Task: estimate the ML-r2SCAN result for a (111) slab of intermetallic LiNi<sub>2</sub>Al (Fm-3m).
Answer: surface energy 1.73 J/m^2

Q: What does ML-r2SCAN give for a (130) slab of intermetallic HfAlCo<sub>3</sub>Cu<sub>3</sub> (Cmmm)?
A: The surface energy is 2.13 J/m^2.

Task: estimate the ML-r2SCAN+rVV10 result for a (10-1) slab of calcium tin bromide Ca<sub>5</sub>SnBr<sub>12</sub> (C2/m).
Answer: surface energy 0.23 J/m^2

Task: estimate the ML-r2SCAN+rVV10 result for a (010) slab of cesium vanadium selenide CsVSe<sub>2</sub> (C2/c).
Answer: surface energy 0.20 J/m^2

Q: What does ML-r2SCAN+rVV10 give for the (001) surface of CsAg2Bi2 (P42/mmc)?
A: The surface energy is 0.36 J/m^2.

Q: What does ML-PBEsol give for a (10-10) slab of rhodium boride Rh<sub>7</sub>B<sub>3</sub> (P6<sub>3</sub>mc)?
A: The surface energy is 2.42 J/m^2.

Q: What does ML-r2SCAN give for a (101) slab of intermetallic Co<sub>14</sub>Pd (P4<sub>2</sub>/mnm)?
A: The surface energy is 2.29 J/m^2.

Q: What does ML-r2SCAN give for a (0001) slab of Ag<sub>3</sub>CoN<sub>6</sub>S<sub>6</sub> (P-31m)?
A: The surface energy is 0.20 J/m^2.